Machine-learning estimates, not calculations

Q: What does estimated HSE06 give for a nearest-neighbor pair of Zr at an Al site and Fe substituting for Al in wurtzite AlN (remark: shallow levels aren't counted)?
A: The 0/-1 level, VBM-referenced is 4.84 eV.

Q: What does ML-HSE06 give for an extra, interstitial H atom next to a K interstitial in cubic BAs (F-43m)?
A: The Fermi-level-dependent binding energy at the conduction band's bottom is 1.06 eV.

Q: What does ML-predicted HSE06 give for a Ge_B substitution beside Cl at a N site in hexagonal BN?
A: The binding energy (positive if they attract) (Cl_N(+2) + Ge_B(+1) → Cl_N–Ge_B(+3)) is -1.64 eV.

Task: estimate the estimated r2SCAN result for the +2 state of diffusing Ni interstitials in ZnSe (zinc-blende).
Answer: migration barrier 0.54 eV